Machine-learning estimates, not calculations

Crystal; Symmetry; Case; Method; Result
α-aluminum oxide; R-3c; Cl-C pair (Clᵢ–C(O)); ML-HSE06; binding energy (energy cost of separating the pair) for (C(O)-Clᵢ)⁺ formed from C(O)⁰ + Clᵢ⁺ 2.91 eV
HfO2; Pca21; Re on Hf's site next to interstitial H; surrogate HSE06; binding energy (energy cost of separating the pair) for (Re(Hf)-Hᵢ)⁰ formed from Re(Hf)⁺ + Hᵢ⁻ 0.65 eV